Approximate values from a learned model for real and hypothetical materials:

When the Co(0001)–GaSe monolayer interface is calculated with ML-r²SCAN+rVV10, the unrelaxed work of separation is 0.8 J/m². When a fluorine atom occupying a sulfur lattice site in rhombohedral AsCuGeS in R3m is calculated with ML-HSE06 (remark: further charges may be stable), the transition level above valence band (+1/0) is 0.4 eV. When a bromine atom occupying a selenium lattice site in orthorhombic Ag2CdS2Se2Sn in Fmm2 is calculated with ML-HSE06 (remark: further charges may be stable), the transition level above valence band (+1/0) is 0.9 eV. We ran ML-r2SCAN on a-W-Ga-Ca-O (cation ratio W:Ga:Ca = 72:15:13) (remark: a learned potential made the glass) and found that its static dielectric constant is 9.